YAu2Al2 (P4/nmm)
functional: ML-PBEsol with spin–orbit coupling
ρ(300 K): 20.1 micro-ohm cm